So the ML-estimated elastic constant C33 of Mn₃.₅₅Sn₀.₄₅ is 193 gigapascals.